# Learned estimates of DFT results for materials that may not exist (not simulated directly)

With ML-r²SCAN+rVV10, we obtain for a neutral S vacancy in Ag4Sr3Mg2Sb2S4 (P-3m1) (S-rich) a formation energy of 4.69 eV.
With ML-r²SCAN, we obtain for a neutral Rh vacancy in Hf2TcRh (Fm-3m) (Rh-rich) a formation energy of 3.37 eV.
With ML-r²SCAN, we obtain for a neutral O vacancy in MgTiSb2O8 (Cmm2) (O-rich) a formation energy of 3.50 eV.
With ML-r²SCAN, we obtain for a neutral Ba vacancy in hexagonal Ba3La2Ce3O12 (#189) (at the Ba-rich extreme) a formation energy of 8.52 eV.
Calculations on a neutral Sb vacancy in tetragonal ordered Ti0.8Zr0.2Sb (#139) (at the Sb-rich extreme) with ML-r²SCAN yield a formation energy of 2.47 eV.
Calculations on a neutral vanadium vacancy in cubic V3Fe (#223) (at the V-rich extreme) with ML-r²SCAN yield a formation energy of 3.17 eV.
With ML-r²SCAN, we obtain for a neutral N vacancy in cubic Th7HfN8H8 (#216) (at the N-rich extreme) a formation energy of 3.80 eV.
Calculations on a neutral Se vacancy in La6Ag9Sn4Se21 (R3m) (Se-rich) with ML-r²SCAN yield a formation energy of 0.76 eV.
Calculations on a neutral O vacancy in hexagonal AgAuSc2O4 (#187) (at the O-rich extreme) with ML-r²SCAN yield a formation energy of 4.45 eV.
With ML-r²SCAN, we obtain for a neutral Y vacancy in YDyO2F2 (P-1) (Y-rich) a formation energy of 14.44 eV.
Calculations on a neutral Co vacancy in hexagonal TaWCo6 (#187) (at the Co-rich extreme) with ML-r²SCAN yield a formation energy of 1.92 eV.
With ML-r²SCAN, we obtain for a neutral Sb vacancy in monoclinic ordered Cd0.5Zn0.5Sb (#14) (at the Sb-rich extreme) a formation energy of 1.34 eV.
Calculations on a neutral Pt vacancy in Sc5MnPt6 (Immm) (Pt-rich) with ML-r²SCAN yield a formation energy of 1.90 eV.
Calculations on a neutral Al vacancy in trigonal Ba3CuAl3 (#164) (at the Al-rich extreme) with ML-r²SCAN yield a formation energy of 1.18 eV.
With ML-r²SCAN, we obtain for a neutral O vacancy in orthorhombic Mn3Ga16SnO32 (#23) (at the O-rich extreme) a formation energy of 3.09 eV.
Calculations on a neutral O vacancy in tetragonal AgRuO4 (#88) (at the O-rich extreme) with ML-r²SCAN yield a formation energy of 1.29 eV.